Machine-learning estimates, not calculations

Ni2Si (001)/BaBiO3 (111) stack by ML-predicted r²SCAN+rVV10 (remark: this method failed a lab check: work of separation) => work of separation 3.11 J/m²
R-3m Bi2Te2Se(0001) on P-3m1 Ge2As2Te5(0001) by ML-predicted r²SCAN+rVV10 => work of separation 0.31 J/m²
MgS (100)/BaF2 (110) stack by ML-predicted r²SCAN+rVV10 => work of separation 0.48 J/m²
Cu3Sn (100)/TiRe (110) stack by ML-predicted r²SCAN+rVV10 => work of separation 3.6 J/m²